In-Ni-Pt-Au compound In2NiPt4Au2 (space group C2/m, #12) / ML-r2SCAN / maximum local magnetic moment: 0.8 Bohr magnetons
As2Ni2S5 (space group P-3, #147) / ML-r2SCAN+rVV10 / maximum local magnetic moment: 1.3 Bohr magnetons
TiSiNiO5 (space group P-1, #2) / ML-HSEsol / maximum local magnetic moment: 1.7 Bohr magnetons
ZnCu3MoW3F24 (space group Imm2) / ML-r2SCAN+U / maximum local magnetic moment: 1.2 Bohr magnetons
thorium cobalt carbide Th2CoC (space group Cmcm, #63) / ML-r2SCAN / maximum local magnetic moment: 0.9 Bohr magnetons
Cu2NiGeO5 (space group C2/m, #12) / ML-r2SCAN+U / maximum local magnetic moment: 1.7 Bohr magnetons
cadmium manganese oxide Cd3MnO4 (space group Pmn2_1, #31) / ML-r2SCAN+U / maximum local magnetic moment: 4 Bohr magnetons
scandium zirconium molybdenum nitride ScZr2Mo3N3 (space group P4/mmm, #123) / ML-r2SCAN / maximum local magnetic moment: 0.20 Bohr magnetons